# Learned estimates of DFT results

ML-r2SCAN+rVV10 with HSE06 band edges run on Ge3P2S8 (No. 164), Ge vacancy (V_Ge), optimal growth conditions for forming the defect (remark: further charges may be stable) finished: E_f(q = -1, EF = E_VBM) = 1.68 eV
ML-HSE06 hybrid DFT run on Pb3Cu8ZnO8 (No. 3) finished: refractive index n = 2.49
ML-r2SCAN meta-GGA run on Li4Ge3S8 (R-3) finished: total magnetic moment per atom = 0.000 μ_B/atom
ML-HSE06 hybrid DFT run on Tm3ZrSb5O14 (No. 3) (remark: 4f levels left out) finished: predicted minimum direct energy gap = 3.48 eV
ML-r2SCAN meta-GGA run on LiPtRhO6 (No. 163) finished: predicted band gap including spin-orbit coupling = 0.00 eV
ML-r2SCAN meta-GGA run on MgSiN2 (No. 33), (320) surface plane finished: predicted energy gap at the surface = 2.58 eV
ML-r2SCAN shifted to the HSE06 gap run on LaMgTiN3 (No. 70) finished: lowest photon energy with direct absorption coefficient α_dir ≥ 1 μm⁻¹ = 2.15 eV
ML-r2SCAN with HSE06 band edges run on Ca2ThSi8O20 (No. 97), Nb incorporated on the Th sublattice (Nb_Th), optimal growth conditions for forming the defect (remark: further charges may be stable) finished: E_f(q = 0, EF = E_VBM) = 2.82 eV
ML-r2SCAN meta-GGA run on Cu12Si5 (I4/m) finished: total solar absorptance of an opaque surface = 30.0 %
ML-r2SCAN+rVV10 run on BaTa7SbP3 (P4mm) finished: mass density = 11.4 g/cc
ML-r2SCAN + SOC run on KLaSn3Se5 (R3m) finished: spin-splitting parameter α of the conduction band = 0.5181 eV Å
ML-r2SCAN+rVV10 run on AgTeS2 (Pmn21) finished: atomic volume = 24.4 A^3/atom
ML-r2SCAN meta-GGA run on NiZn2 (No. 139) finished: μ0M = 0.038 T
ML-r2SCAN meta-GGA run on RbNa4F5 (C2/m) finished: energy separation to the next conduction band = 2.78 eV
ML-r2SCAN meta-GGA run on Sr3Mg2Cu2As4 (P-3m1), at 300 K finished: heat-capacity-weighted anharmonic linewidth-to-frequency ratio in percent = 1.22
ML-HSE06 + SOC run on interface of In0.125Ga0.875As0.875Sb0.125 with AlAs0.1875Sb0.8125, coherently strained to (001)-oriented InP finished: predicted Eg(AlAs0.1875Sb0.8125) = 1.22 eV